Surrogate-model predictions

## film of hexagonal Tc(0001) on cubic RbBr(110)
estimated r²SCAN+rVV10 results
remark: this method failed a lab check: work of separation
work per unit area to separate the interface into two free surfaces: 0.5 J m-2

## film of antifluorite Rh2P(100) on cubic SrHg(100)
estimated r²SCAN+rVV10 results
work per unit area to separate the interface into two free surfaces: 3.2 J m-2

## film of orthorhombic NiSi(111) on SnSe(010) [Cmcm]
estimated r²SCAN+rVV10 results
remark: this method failed a lab check: work of separation
work per unit area to separate the interface into two free surfaces: 1.5 J m-2

## film of cubic BaZrO3(110) on orthorhombic Sr2SnS4(100)
estimated r²SCAN+rVV10 results
work per unit area to separate the interface into two free surfaces: 1 J m-2

## film of AlB2-type YSi2(10-10) on orthorhombic TlAgTe(100)
estimated r²SCAN+rVV10 results
remark: this method failed a lab check: work of separation
work per unit area to separate the interface into two free surfaces: 0.6 J m-2

## film of orthorhombic IrSi(101) on hexagonal LiPd(10-11)
estimated r²SCAN+rVV10 results
work per unit area to separate the interface into two free surfaces: 2.9 J m-2

## P21/c MoO2(10-1) on Pmc21 ScAlN2(010) [wurtzite (10-10)]
estimated r²SCAN+rVV10 results
remark: this method failed a lab check: work of separation
work per unit area to separate the interface into two free surfaces: 2.7 J m-2

## film of tetragonal InGaAs2(100) [zincblende (110)] on rhombohedral Ba2NF(10-14)
estimated r²SCAN+rVV10 results
work per unit area to separate the interface into two free surfaces: 0.9 J m-2

## P213 RhSi(100) on P213 RuSi(100)
estimated r²SCAN+rVV10 results
remark: this method failed a lab check: work of separation
work per unit area to separate the interface into two free surfaces: 3.7 J m-2

## film of orthorhombic Y3Ge5(001) on CsCl-type NdZn(110)
estimated r²SCAN+rVV10 results
work per unit area to separate the interface into two free surfaces: 2 J m-2

## film of hexagonal Pt2Ge(10-10) on orthorhombic Sr2SnS4(100)
estimated r²SCAN+rVV10 results
remark: this method failed a lab check: work of separation
work per unit area to separate the interface into two free surfaces: 0.8 J m-2

## Fm-3m ZrB12(100) on Fddd RuAl2(101)
estimated r²SCAN+rVV10 results
remark: this method failed a lab check: work of separation
work per unit area to separate the interface into two free surfaces: 3.5 J m-2

## film of β-NaN3(01-12) on monoclinic HfSe3(001)
estimated r²SCAN+rVV10 results
work per unit area to separate the interface into two free surfaces: 0.3 J m-2

## film of cubic RuGe(100) on hexagonal BaAgSb(10-10)
estimated r²SCAN+rVV10 results
work per unit area to separate the interface into two free surfaces: 1.4 J m-2

## film of rhombohedral B13C2(01-12) on bcc Na(111)
estimated r²SCAN+rVV10 results
work per unit area to separate the interface into two free surfaces: 1.8 J m-2

## film of L12 VRh3(100) on B2 PrMg(100)
estimated r²SCAN+rVV10 results
work per unit area to separate the interface into two free surfaces: 4 J m-2